# Machine-learning estimates for known or invented materials

Calculations on In8PdLa2 (space group P4/mmm, tetragonal) with ML-r²SCAN yield a compressional wave velocity of 3.67 km/s.
With ML-r²SCAN + SOC, we obtain for ScRaCsF6 (space group Imma, orthorhombic) a r2SCAN gap with SOC of 7.00 eV.
With ML-r²SCAN, we obtain for LiBiTe2 (space group I-42d) a r2SCAN Eg w/o SOC of 1.25 eV.
With ML-PBEsol, we obtain for Rh6Co32Al7Ti17La4 (space group P1, triclinic) an electronic DOS g(EF) of 0.572 per eV per atom.
With ML-r²SCAN, we obtain for BaCuO2 (space group I-42d, tetragonal) a saturation magnetization of 0.004 T.
Calculations on MgZnGeTe2PtS12 (space group P42nm, tetragonal) (absolute temperature 300 K) with ML-r²SCAN yield a phonon thermal conductivity (κph) of 2.46 W/(m·K).
With ML-r²SCAN+U, we obtain for tetragonal Mn2Ca3O7 a splitting between the lowest CB and the next like-spin CB of 0.14 eV.
Calculations on Ag4Tm4SeS7 (space group P21/c, monoclinic) with ML-r²SCAN yield a F_vib including zero-point energy at 1000 K of -445 meV per atom.